At the ML-r²SCAN level, Ga1 Ge1 N3 Zn1 (C2221) shows an ε_inf of 5.6.